# Neural-network predictions for materials that may not exist (not calculations)

Gd$_{2}$GeO$_{5}$ in P2$_{1}$/c, monoclinic / ML-DFT (LDA) (remark: without LO-TO splitting) / highest zone-center phonon: 839 cm⁻¹
Ir in Fm$\bar{3}$m, cubic, dilute-limit Ti incorporation / ML-DFT (r2SCAN) / heat of solution from its element: -2.9 eV
VH2 on ZnSe(001) / ML-DFT (r2SCAN) / interface energy: 1.0 J/m²
6H-Ba₃NdRu₂O₉ / ML-DFT (r2SCAN) / hole mass: 7 m_e
F$\bar{4}$3m CdS(110) deposited on P4$_{2}$/mnm NiF$_{2}$(100) / ML-r2SCAN+rVV10 with HSE06 band edges / valence offset (film less substrate): 1.8 eV
Cu3ZrO5 in Cmcm / ML-r2SCAN+U / formation energy: -1.7 eV per atom
BaTiO$_{3}$/K$_{0.5}$Na$_{0.5}$SbO$_{3}$ heterostructure grown on PbZr$_{0.25}$Sn$_{0.75}$O$_{3}$(001) / an ML model of a dielectric-dependent hybrid + SOC (remark: this method failed a lab check) / electron barrier from the first layer into the second: -1.9 eV
YMgAuO$_{3}$ in P3, trigonal, Nb$_{Au}$ / ML-r2SCAN with HSE06 band edges (remark: further charges may be stable) / transition level above valence band (+1/0): 1.9 eV
Ra16Sc7Ta8AlO48 in P-1, temperature: 300 / ML-DFT (r2SCAN) / mean lattice thermal conductivity with one isotope of each element at 300 K by the Boltzmann equation in r2SCAN: 3.1 W/(m K)
K$_{2}$AuTaS$_{4}$ in Fddd, orthorhombic, T/K = 300 / ML-r2SCAN+rVV10 / isotopically pure lattice thermal conductivity: 0.5 W/(m K)
Hf$_{4}$ON$_{3}$ in P6$_{3}$/mmc, hexagonal / ML-DFT (r2SCAN) / bulk modulus: 256 GPa
LiLuF$_{4}$ in P2$_{1}$/c, monoclinic, (001) facet / ML-DFT (r2SCAN) / surface energy: 0.6 J/m²